{"compound": "Sc₈B₃P₃S", "space_group": "R3̄m", "method": "ML-r2SCAN meta-GGA", "elastic constant C12 [GPa]": 54}